Estimates, from a fitted model

Columns: ML-estimated mean atomic volume [Å³ per atom]; ML-estimated polycrystalline bulk modulus [GPa]; ML-estimated α_L [10⁻⁶ K⁻¹]; ML-estimated shear modulus [GPa]
Ba2Sr2Bi2O, 33.5 38.7 18 22.7
orthorhombic CaOsGe (space group Imm2), 19.85 97 12 51
NaAsSe3F6, 17.97 18.6 29 9.2
Au₄Li₂S₃, 19.30 46.2 19 13.5
ordered Ba₀.₅Sr₀.₅Si₂O₅, 14.31 75 9 41.7
MgSb₂Zn₅S₁₁, 22.3 42.5 10 20.7
Li4Y3Cd2GaS10, 20.8 56 12 26.7
NaAlB₂O₅, 11.18 61 13 35.5
KCu2Ru2P4Cl2O24, 14.50 34.8 15 19.2
Lu₂CrO₆, 12.39 140 7.8 50.0
Y₂Te₄O₁₁, 14.67 60 13 33.6
Ca₂Cd₂CuP₃, 20.9 62 14 40.3
NaCoH₆C₅N₃O, 11.07 19.8 24 10.9
ZnHg₄C₆S₆Br₄N₆, 22.6 14.7 21 7.3
AsH₃C₀.₉₅Si₀.₀₅S₃F₆, 14.81 9.7 30 5.0
Rb₃CdO₃, 22.1 36.0 22 13.1
Co₂ScVGe₂, 14.33 149 11 75
IrPt₂, 14.65 310 7.7 113
MgW3Br0.7Cl6.3 (space group Pn-3), 24.7 25.2 22 11.2
DyC2Pd5, 13.81 164 11 44.2
Eu3Pd4 (space group R-3), 22.3 73 17 24.9
Sr11Ca5Se13S12, 26.1 42.8 16 22.1
K₂CaSb₂O₇, 14.65 85 15 46.5
Al2BaCeF12, 13.53 46.3 12 28.4